Output of a DFT surrogate for known or invented materials

## Tc deposited on HfSiO4
ML-r2SCAN results
remark: a learned potential made the glass
work of separation W_sep without relaxation: 1.58 J m-2